All values below are estimates from a machine-learned model of what the named method would give, not calculations or measurements. Some random noise has been added.

The ML-predicted r2SCAN+rVV10 functional places the separation energy per unit area (after relaxation, impurity kept on the side that minimizes the energy) for Pt (111) on CaF2 (111) with 9.0 S atoms per square nanometre where the two meet (remark: this method failed a lab check: a work of adhesion's change between two substrates) at 0.5 J/m2.
When the interface between Sn (100) and LiNbO3 (11-20) containing C impurities at 5.7e14 cm⁻² (remark: this method failed a lab check: a work of adhesion's change between two substrates) is treated with ML-predicted r2SCAN+rVV10, the relaxed work of separation (impurity left on the energetically preferred surface) is 0.4 J/m2.
The relaxed work of adhesion for the Au (001)/PtCoO2 (01-12) boundary decorated with 12.7 atoms/nm² of B (remark: not checked against measurements), according to ML-predicted DFT (r2SCAN), is 1.4 J/m2.
Property: relaxed film-substrate work of separation; system: the TiN (001)/C-ended W2C (110) stack with B at an areal density of 10.0 nm^-2 between the layers (remark: not checked against measurements); ML-predicted DFT (r2SCAN) value: 1.3 J/m2.
Within ML-predicted DFT (r2SCAN), the work of separation for NiAl (110)/CoSi2 (111) with S at 0.44 monolayer coverage between film and substrate (remark: not checked against measurements) comes to 0.2 J/m2.
